Learned estimates of DFT results

At the ML-r2SCAN level, the MgAgZn(001) surface in Immm shows a surface energy of 0.96 J/m². At the ML-r2SCAN level, a (103) slab of BaTe2 (barium ditelluride) in I4/mcm shows a surface energy of 0.40 J/m². At the ML-r2SCAN level, SrLu2Se4 in I4/mmm shows an electronic permittivity by r2SCAN of 6.38. At the ML-r2SCAN level, Fe42Co24B34 metallic glass (remark: a learned potential made the glass) shows a density of 7.38 g/cm³. According to ML-r2SCAN, largely disordered BeTi on top of a-HfSiO4, with 4.5 O/nm² at the interface (remark: a learned potential made the glass; this method failed a lab check) has an effective work function of 3.94 eV. According to ML-r2SCAN, Tc3Mg on top of a-SiO2 (remark: a learned potential made the glass) has a unrelaxed work of separation of 1.45 J/m². At the ML-G0W0 with spin-orbit coupling level, BaMg2Zn4CdS8 in P-1 shows an estimated band gap of 3.86 eV. At the ML-r2SCAN level, the HfGe2/In2AsP(110) interface shows an interface energy of 0.40 J/m². At the ML-r²SCAN+rVV10 with HSE06 band edges level, Pm-3m Fe4N(111) on Fm-3m GeTe(111) (remark: this method failed a lab check) shows an electron barrier of 0.13 eV. At the ML-r2SCAN level, Ti38Co29Sn7 in P4/mmm shows a shear modulus of 77 GPa. According to ML-r²SCAN with HSE06 band edges, the YGa6/ZnO(0001) interface (remark: this method failed a lab check) has an electron barrier of -0.51 eV. According to ML-HSE06, LaHf2O5 in P3m1 has an estimated band gap of 0.68 eV. According to ML-r²SCAN+rVV10 with HSE06 band edges, NaAlF4(010) on BaZrO3(110) has a valence offset (film less substrate) of -3.61 eV. At the ML-HSE06 level, Zn6Mo2WO15 in P-3m1 (remark: without LO-TO splitting) shows a top optical phonon of 1000 cm⁻¹. According to ML-r2SCAN, the AlWB3(131) surface in Cmcm has a work function of 4.63 eV. According to ML-r²SCAN+rVV10, SnPS3 (2L) (remark: this method failed a lab check) has a work of separation of 0.241 J/m². At the ML-r2SCAN level, K2Cu3Ge4O12 in P-1 (remark: without LO-TO splitting) shows a top optical phonon of 862 cm⁻¹. According to ML-HSE06 + SOC, In0.1875Al0.6875Ga0.125P/GaP on Si0.90625Sn0.09375(001) (remark: this method failed a lab check) has an electron barrier from the first layer into the second of 0.12 eV. According to ML-r²SCAN+rVV10 with HSE06 band edges, RuAs2(101) on tetragonal HfO2(001) has a valence offset (film less substrate) of 4.04 eV. According to ML-r2SCAN, TmCoSi in Pnma has a plasma frequency of 2.17 eV. According to ML-r2SCAN, the LaSi/AlN(0001) interface has an interface energy of 1.67 J/m². According to ML-r²SCAN+D3, amorphous As25S51Te24 (remark: a learned potential made the glass) has an estimated gap without tail states of 1.45 eV. According to ML-r2SCAN, Re3Be on amorphous ZrO2 (remark: a learned potential made the glass; this method failed a lab check) has an effective work function of 4.12 eV. At the ML-r2SCAN level, Gd2Te2Se in R-3m shows a mean electron mass of 0.62 electron masses.